Task: estimate the ML-r2SCAN meta-GGA result for Ga3Cu on a ZrO2 substrate, with 4.5 O/nm² at the interface (remark: a learned potential made the glass).
Answer: unrelaxed work of adhesion 2.63 J/m2

Task: estimate the ML-r2SCAN meta-GGA result for Co3 La4 Rh1 Sb4 [C2/c, monoclinic].
Answer: E_form -0.84 eV atom⁻¹

Q: What does ML-r2SCAN meta-GGA give for crystalline TiAg on amorphous SiO2 (remark: a learned potential made the glass)?
A: The unrelaxed work of adhesion is 1.46 J/m2.

Task: estimate the ML-r2SCAN+rVV10 with HSE06 band edges result for P-3m1 SiTe2(0001) on R-3m CuGaO2(01-12) (remark: this method failed a lab check).
Answer: electron barrier height 1.43 eV

Task: estimate the ML-r2SCAN meta-GGA result for Cu2 O3 Ru1 [P2_1/m, monoclinic].
Answer: predicted band gap 0.00 eV

Q: What does ML-r2SCAN meta-GGA give for Li1 O2 Sb1 [Pbcn, orthorhombic]?
A: The shear modulus of elasticity is 20.0 GPa.

Q: What does ML-r2SCAN meta-GGA give for an AuCu/CdZnTe2(110) Schottky junction?
A: The interfacial energy σ is 0.75 J/m2.

Task: estimate the ML-r2SCAN with HSE06's shift result for melt-quenched amorphous zinc phosphorus oxynitride (Zn0.51P0.49O0.922N0.542) (remark: a learned potential made the glass; this method failed a lab check).
Answer: predicted optical band gap (Tauc) 4.21 eV

Q: What does ML-HSE06 + spin-orbit coupling give for an In0.25Al0.0625Ga0.6875Sb/InAs heterostructure (substrate: InP(001)) (remark: this method failed a lab check)?
A: The electron barrier from In0.25Al0.0625Ga0.6875Sb into InAs is -0.92 eV.

Q: What does ML-r2SCAN+rVV10 give for the (011) surface plane of Pt1 Sb2 Si1 [P2_1/c, monoclinic]?
A: The E_surf is 0.86 J/m2.

Task: estimate the ML-r2SCAN+rVV10 result for bilayer ZnAl2S4 (space group 186) (remark: this method failed a lab check).
Answer: separation energy per unit area 0.449 J/m2

Task: estimate the ML-r2SCAN with HSE06 band edges result for a MnCu2Al/AlN(000-1) Schottky junction (remark: this method failed a lab check).
Answer: electron barrier height 2.88 eV

Q: What does ML-r2SCAN meta-GGA give for Li1 O5 Si1 Ta1 [P2_1/c, monoclinic]?
A: The bulk modulus B is 111 GPa.

Q: What does ML-r2SCAN+rVV10 with HSE06 band edges give for Au(111)/Y2Si2O7(110) (thortveitite structure)?
A: The electron barrier height is 3.41 eV.

Task: estimate the ML-HSE06 hybrid DFT result for a substitutional vanadium impurity at the Ca site in Ca1 O1 [P4_2/mnm, tetragonal] (remark: further charges may be stable).
Answer: (0/−1) defect level above the top of the valence band 4.77 eV

Task: estimate the ML-r2SCAN meta-GGA result for a Mg/Cd2SeTe(001) Schottky junction.
Answer: interfacial energy σ -0.91 J/m2